Surrogate-model predictions

We ran estimated DFT-r2SCAN on Si-vacancy-assisted migration of Si-site Cl in hexagonal silicon carbide (SiC) (P63mc, #186) (4H, q=+1) and found that its migration barrier is 5.47 eV.